Estimates, from a fitted model

For each compound: ML-estimated static relative permittivity; ML-estimated highest Γ-point phonon frequency [cm⁻¹]
BaPb(GeO₃)₃ | 9.9 885
CuGeSO₆ | 7.4 1253
Li₂Cd₂O₃ (lithium cadmium oxide) | 13.8 563
GaSiH9C3Cl2O | 4.01 2882
Sc₂CoS₄ (scandium cobalt sulfide) | 13.9 375
SrPtO₃ (strontium platinum oxide) (Cmcm, #63) | 13.1 640
Ba₂NdPO₆ | 19.0 937
diiron triselenide (Fe₂Se₃) | 16.2 276